These calculated values have been blurred a little, so none is exact.

Approximate r2SCAN puts the metastable ε(−/2−) − Ev for Al on Hf's site next to Sr on Hf's site in HfO2 (Pca21) (remark: the host may rearrange around Al_Hf–Sr_Hf(-1)) at 1.47 eV.
In approximate r2SCAN, the metastable ε(5+/4+) − Ev associated with N on O's site next to P on Si's site in ZrSiO4 (I41/amd) (remark: N_O–P_Si(+5) may not be converged; the host may rearrange around N_O–P_Si(+5)) is about -1.20 eV.
Modelling a Ta_Sn-V_Sn pair in rutile tin dioxide (remark: Ta_Sn–v_Sn can rearrange into a lower defect) with approximate HSE06, one finds that the metastable ε(−/2−) − Ev is about 1.51 eV.
This section concerns F on O's site next to S on O's site in monoclinic HfO2 (P21/c) (remark: a level of F_O–S_O may be missing), whose metastable ε(2+/+) − Ev in approximate HSE06 is 1.5 eV.
If you need the metastable ε(+/0) − Ev for V_O in sinoite (disilicon dinitride oxide), approximate PBE0 gives about 1.0 eV.
For a system consisting of an In_Ga-O_As pair in zinc-blende gallium arsenide, the approximate r2SCAN metastable ε(0/−) − Ev is 0.1 eV.
The approximate r2SCAN result for the metastable ε(3−/4−) − Ev of a Ca_Hf-Ca_Hf pair in monoclinic hafnium oxide (No. 14) is 0.94 eV.
The approximate r2SCAN prediction for the metastable ε(−/2−) − Ev of a S_N-N_i pair in w-aluminum nitride (remark: the host may rearrange around S_N–N_i(-2)) is 3.06 eV.
With approximate r2SCAN, the metastable ε(+/0) − Ev for an Al_Zn-H_i pair in zinc-blende ZnS (No. 216) is 0.2 eV.
For a F_O-F_O pair in wurtzite beryllium oxide (No. 186), the approximate r2SCAN metastable ε(2+/+) − Ev is about 6.14 eV.
The approximate HSE06 metastable ε(+/0) − Ev for a Ge_Al-H_i pair in w-aluminum nitride is 1.5 eV.
With exchange and correlation described by approximate r2SCAN, the metastable ε(0/−) − Ev for Ga on Zr's site next to a vacancy of O in monoclinic ZrO2 (P21/c) is about 2.1 eV.
